Crystal; Space group; System; Method; Result
tetragonal Sn9La2Sr(112) surface; P4/mmm; -; ML-RPBE; H adsorption energy (RPBE) 0.37 eV
tetragonal AuIr(001) surface; P4/nmm; -; ML-r2SCAN; ΔE_NH3* (r2SCAN) -0.60 eV
Mg4Ni4C3O2; Pmm2; (122) surface; ML-RPBE; N adsorption energy (RPBE) -0.15 eV
tetragonal TaLaO4(100) surface; I41/amd; -; an ML model of the study of adsorption in HSE06+D4 (starting from r2SCAN's structures); E_ads of OH (HSE06+D4) 2.23 eV
orthorhombic Al5Pd2Nb(103) surface; Immm; -; an ML model of the study of adsorption in HSE06 (starting from r2SCAN's structures); DFT-HSE06 adsorption energy of atomic chlorine -1.66 eV
monoclinic Ag3Au(110) surface; Pc; -; ML-RPBE; N adsorption energy (RPBE) 2.44 eV
CaF2Bi3; Immm; (010) surface; ML-RPBE; RPBE adsorption energy of OH -0.29 eV
monoclinic Ni3ScGe2(11-3) surface; C2/m; -; ML-RPBE; H adsorption energy (RPBE) -0.58 eV